A machine-learned model estimated all of the following values to approximate the stated functional; they are not calculations or measurements. Some random noise has been added.

What does ML-estimated r2SCAN give for the best-site segregation energy (interface minus semiconductor interior) of RhGe on SiGe(110) with substitutional Be on the Si site at the interface (remark: an idealized interface)? -0.8 eV.
If you need the solute segregation energy (energy with the dopant at its preferred interface site less that with it in the semiconductor) for the Mo_i defect at the plane of contact between Nb5Si3 and SiGe(001) (remark: an idealized interface), ML-estimated r2SCAN gives -3.0 eV.
The ML-estimated r2SCAN result for the best-site segregation energy (interface minus semiconductor interior) of the As-on-Si substitution at the interface of Si(110) with an overlayer of Au (fcc) (remark: an idealized interface) is -1.2 eV.
When an interstitial Pt atom at an interface site in the Pd2Ge/Ge(111) stack (remark: an idealized interface) is treated with ML-estimated r2SCAN, the segregation energy (best interface site versus semiconductor bulk, negative values favour pile-up) is -1.7 eV.
What does ML-estimated r2SCAN give for the dopant segregation energy (positive if the dopant prefers the semiconductor interior to every interface site) of a single Mn interstitial at the junction of YCu5 (relaxed from COD 2106139) and Si(001) (remark: an idealized interface)? -2.32 eV.
Evaluating the segregation energy per dopant atom for interstitial Cr placed at the PtGe2-on-Ge(001) interface (remark: an idealized interface) with ML-estimated r2SCAN gives about -2.62 eV.
System: Bi occupying one Si site at the plane of contact between ZrSi and Si(110) (remark: an idealized interface); functional: ML-estimated r2SCAN; segregation energy (final minus initial energy as the dopant leaves the semiconductor interior for the best interface site): -0.51 eV.
The ML-estimated r2SCAN functional places the segregation energy for an extra Zr atom between lattice sites at the interface that Si(111) forms with Au (remark: an idealized interface) at about -3.14 eV.
Note that the ML-estimated r2SCAN bulk-to-interface transfer energy (dopant energy at the best interface site minus that in the semiconductor) for the Ti2AlN/Si(001) heterointerface hosting one S atom in an interstitial position (remark: an idealized interface) is -2.1 eV.
Estimated segregation energy (final minus initial energy as the dopant leaves the semiconductor interior for the best interface site) for interstitial Zn where amorphous Al0.8Y0.2O1.5 meets Ge(001) (remark: an idealized interface; a learned potential made the glass) (ML-estimated r2SCAN): about -2.4 eV.
Modelling one Ge atom in place of a host Si atom at the plane of contact between Mg2La and Si(111) (remark: an idealized interface) with ML-estimated r2SCAN, one finds that the interfacial segregation energy (energy at the preferred interface site, taking the semiconductor interior as zero) is about -0.67 eV.
Estimated minimum segregation energy (interface minus semiconductor interior, at the most favourable site) for an interstitial Ta atom at the Pd5B2 (relaxed from COD 1525620)/Si(001) interface (remark: an idealized interface) (ML-estimated r2SCAN): about -2.54 eV.
With ML-estimated r2SCAN, the segregation energy (best interface site versus semiconductor bulk, negative values favour pile-up) for a single Zn interstitial in the interfacial region of Mo3Ge (A15)/Si(111) (remark: an idealized interface) is -2.2 eV.
Entry for Ge at a site normally held by Si located at the Si(110)/TiB boundary (remark: an idealized interface): ML-estimated r2SCAN interface segregation energy = about 0.10 eV.
With exchange and correlation described by ML-estimated r2SCAN, the segregation energy (negative when the best interface site is more stable than a site inside the semiconductor) for interstitial Na at the interface that Si(001) forms with YAs (remark: an idealized interface) is about -2.30 eV.
We report the ML-estimated r2SCAN segregation energy per dopant atom for the Ge_Si substitutional defect sitting between the HfGe film and the Si(111) surface (remark: an idealized interface) as 0.0 eV.
